NpTlRbSe3 (No. 63) was studied in ML-r²SCAN+rVV10, where its mean electron mass equals 4.3 m_e.
Within ML-DFT (r2SCAN), the (10-1) surface of AgIr(SO4)2 (C2/m) (from the bulk band edges) is found to have an ionization energy of 6.65 eV.
B25Hf17Y48Zr10 glass was studied in ML-DFT (r2SCAN) (remark: a learned potential made the glass), where its formation energy equals -0.02 eV/atom.
Within ML-r²SCAN+rVV10, amorphous As34Ge30Se36 (remark: a learned potential made the glass) is found to have a Young's modulus of 27.6 GPa.
Rh(001) on MgAl2O4(001) (spinel structure) was studied in ML-r²SCAN+rVV10 with HSE06 band edges, where its electron barrier equals 3.58 eV.
Within ML-hybrid DFT (HSE06), C11H18N2O3S2 (No. 2) is found to have an estimated band gap of 4.35 eV.
Within ML-r²SCAN+U, the (100) NaCr(SO4)F·2H2O surface (No. 11) is found to have a surface energy of 0.31 J/m2.
Within ML-r²SCAN+rVV10, amorphous Si0.47Zn0.29Ge0.24O1.71 (remark: a learned potential made the glass) is found to have a Young's modulus of 61 GPa.
Sn2TiZrGe4O14 (No. 8) was studied in ML-DFT (r2SCAN) (remark: without LO-TO splitting), where its top optical phonon equals 899 cm-1.
Within ML-r²SCAN+U, V2TlAl3MnO13 (No. 55) is found to have a hole mass of 5.0 m_e.
Within ML-DFT (r2SCAN), NbAl3Fe5Rh9 (C2/m) is found to have an energy of formation of -0.54 eV/atom.
Within ML-hybrid DFT (HSE06), amorphous As17Ge45Ga8Te22Se8 (remark: a learned potential made the glass) is found to have an estimated gap without tail states of 1.46 eV.
Within ML-r²SCAN+rVV10, Bi8Au3Ni (No. 148) is found to have an estimated band gap of 0.00 eV.
the (10-2) C21H13CdNO4 surface (No. 2) (from the bulk band edges) was studied in ML-r²SCAN+rVV10, where its ionization energy equals 5.87 eV.
Within ML-r²SCAN+rVV10, the Tl (0001)–Si-terminated RuSi (111) interface (remark: this method failed a lab check) is found to have a work of separation of 1.47 J/m².
Within ML-DFT (r2SCAN), Ba4IrO8 (No. 152) is found to have an estimated band gap of 0.41 eV.
the P63mc CdBr2 (0001) [4H polytype]/Pm-3m Mg3NF3 (100) interface was studied in ML-r²SCAN+rVV10 with HSE06 band edges, where its valence offset (film less substrate) equals -1.97 eV.
Within ML-r²SCAN+rVV10, ClF (No. 14) is found to have an estimated band gap of 2.57 eV.
R-3m KLaTe2(10-14) on I-42d CuInSe2(101) was studied in ML-r²SCAN+rVV10 with HSE06 band edges, where its valence offset (film less substrate) equals -0.14 eV.
Mn6Ge2PbO13 (No. 81) was studied in ML-r²SCAN+U and HSE06, where its static permittivity equals 17.9.
monolayer WSi2N4 on Td-MoTe2 was studied in ML-r²SCAN+rVV10 with HSE06 band edges (remark: this method failed a lab check), where its electron barrier equals 1.68 eV.
Within ML-DFT (r2SCAN), PbPdGa3La3 (No. 59) is found to have an estimated band gap of 0.00 eV.
Within ML-hybrid DFT (HSE06), InNaSiSe4 (No. 23) is found to have an estimated band gap of 2.78 eV.
Within ML-DFT (r2SCAN), amorphous Al0.52Si0.35Sr0.08Y0.05O1.635 (remark: a learned potential made the glass) is found to have an estimated gap with tail states of 4.40 eV.
Within ML-DFT (r2SCAN), Co59Ga5Si20Zr16 glass (remark: a learned potential made the glass) is found to have a formation energy of -0.26 eV/atom.
Within ML-DFT (r2SCAN), the (001) Nb7TiSiB4 surface (No. 11) is found to have a work function of 3.92 eV.
Within ML-DFT (r2SCAN), MnBe on Al2O3 (remark: a learned potential made the glass; this method failed a lab check) is found to have an effective work function of 3.89 eV.
Ni9Co2Ta (No. 123) was studied in ML-DFT (r2SCAN), where its plasma frequency equals 3.03 eV.
C5H8LiNO4 (Cm) was studied in ML-DFT (r2SCAN), where its shear modulus equals 9.7 GPa.
Within ML-r²SCAN with HSE06 band edges, carbon substituting for phosphorus (C_P) in Ga4HgP4Se (No. 160) (remark: further charges may be stable) is found to have a transition level above valence band (0/-1) of 0.02 eV.
Within ML-DFT (r2SCAN), Ga2PtFeTa2 (No. 122) is found to have a mean electron mass of 0.72 m_e.
Within ML-r²SCAN+U+rVV10, AsNi2AlO6 (No. 4) is found to have an estimated band gap of 2.90 eV.